| Formula | Method | Remark | Formation energy per atom [eV per atom] |
|---|---|---|---|
| a-Zn–Se (22 at.% Zn and 78 at.% Se) | ML-r2SCAN+rVV10 | a learned potential made the glass | -0.20 |
| a-B–Te–H (38 at.% B, 29 at.% Te and 33 at.% H, 1.830 g/cm3) | ML-r2SCAN+rVV10 | a learned potential made the glass | 0.08 |
| a-Y0.66Sr0.34Ox | ML-r2SCAN+rVV10 | a learned potential made the glass | -3.53 |
| amorphous germanium-sulfur (20 at.% Ge and 80 at.% S) | ML-r2SCAN+rVV10 | a learned potential made the glass | -0.13 |
| a-Co–B–P–N (66 at.% Co, 4 at.% B, 20 at.% P and 10 at.% N) | ML-DFT-r2SCAN | a learned potential made the glass | -0.08 |
| amorphous La78Al22 oxide | ML-r2SCAN+rVV10 | a learned potential made the glass | -3.61 |
| a-Si–Sb–Te (23 at.% Si, 6 at.% Sb and 71 at.% Te) | ML-r2SCAN+rVV10 | a learned potential made the glass | 0.04 |
| amorphous Si45K34B21 oxide | ML-r2SCAN+rVV10 | a learned potential made the glass | -2.72 |
| a-Ge–Sb–Te (56 at.% Ge, 16 at.% Sb and 28 at.% Te) | ML-r2SCAN+rVV10 | a learned potential made the glass | 0.12 |
| a-Hf0.74Ti0.16La0.1Ox | ML-r2SCAN+rVV10 | a learned potential made the glass | -3.69 |
| a-Nb–C–O (4 at.% Nb, 85 at.% C and 11 at.% O, 3.233 g/cm3) | ML-r2SCAN+rVV10 | a learned potential made the glass | 0.38 |
| amorphous As15Ga12In12Se61 | ML-r2SCAN+rVV10 | a learned potential made the glass | -0.36 |
| amorphous Zn45In28Si19Hf8 oxide | ML-r2SCAN+rVV10 | a learned potential made the glass | -2.17 |
| a-SiAlZnOx (Si:Al:Zn = 83:11:6) | ML-r2SCAN+rVV10 | a learned potential made the glass | -2.92 |
| amorphous In56Ga35Sn9 oxide | ML-r2SCAN+rVV10 | a learned potential made the glass | -1.85 |
| a-Zn–As–Te (25 at.% Zn, 31 at.% As and 44 at.% Te) | ML-r2SCAN+rVV10 | a learned potential made the glass | -0.12 |
| a-C:H (53 at.% H, 2.604 g/cm3) | ML-r2SCAN+rVV10 | a learned potential made the glass | 0.20 |
| a-La0.56Al0.33Nb0.11Ox | ML-r2SCAN+rVV10 | a learned potential made the glass | -3.51 |
| amorphous Ca50Ni42Hf8 oxide | ML-r2SCAN+rVV10 | a learned potential made the glass | -2.52 |
| a-B0.692C0.088N0.22:H (9 at.% H, 3.013 g/cm3) | ML-r2SCAN+rVV10 | a learned potential made the glass | -0.11 |
| a-W–B–N (68 at.% W, 28 at.% B and 4 at.% N, 2.802 g/cm3) | ML-r2SCAN+rVV10 | a learned potential made the glass | 0.36 |
| amorphous Si68Pb32 oxide | ML-r2SCAN+rVV10 | a learned potential made the glass | -2.57 |
| a-Ca–Si–Te–Se (23 at.% Ca, 33 at.% Si, 20 at.% Te and 24 at.% Se) | ML-r2SCAN+rVV10 | a learned potential made the glass | -0.67 |
| Co–Mo–Ga–B amorphous alloy (66 at.% Co, 19 at.% Mo, 6 at.% Ga and 9 at.% B) | ML-DFT-r2SCAN | a learned potential made the glass | 0.12 |